Learned estimates of DFT results for real and hypothetical materials.

Calculations on Nb3Cu2Al3O12 (Ia-3d) with ML-r²SCAN yield an energy of formation of -2.57 eV per atom.